* Y5PtS4(114) surface (No. 139): ML-r²SCAN surface energy 0.78 J/m2